Properties predicted by machine learning for materials that may not exist (not calculations):

compound; space group; theory; cell volume per atom [A^3/atom]
HfZn2; Fd-3m; ML-r²SCAN+rVV10; 16